# Properties predicted by machine learning (not calculations)

We ran ML-HSE06 + SOC on the interface of Zn0.8125Mg0.1875Te with In0.25Al0.75As0.375Sb0.625 grown on AlP(001) (remark: this method failed a lab check) and found that its CBO (In0.25Al0.75As0.375Sb0.625 − Zn0.8125Mg0.1875Te) is -0.4 eV.